Calculated results with some random noise added

{"compound": "β-Ga₂O₃", "system": "In_Ga–Li_Ga center", "method": "approximate HSE06", "remark": "the host may rearrange around In_Ga–Li_Ga(+2)", "binding energy Eb (energy cost of separating the pair) for (In_Ga-Li_Ga) (q = +2) from In_Ga (q = 0) + Li_Ga (q = +1) + h⁺ [eV]": 0.29}
{"compound": "monoclinic ZrO₂", "space_group": "P2₁/c", "system": "Hf_Zr–N_O center", "method": "approximate HSE06", "binding energy Eb (energy cost of separating the pair) for EF at midgap [eV]": -0.02}
{"compound": "MgO", "space_group": "Fm3̄m", "system": "Al_Mg–V_O center", "method": "approximate HSE06", "binding energy Eb (energy cost of separating the pair) for (Al_Mg-V_O) (q = +2) from Al_Mg (q = +1) + V_O (q = +1) [eV]": -0.06}
{"compound": "theta-Al₂O₃", "system": "V_O–Hᵢ center", "method": "approximate HSE06", "binding energy Eb (energy cost of separating the pair) for (V_O-Hᵢ) (q = +3) from V_O (q = +2) + Hᵢ (q = +1) [eV]": -0.31}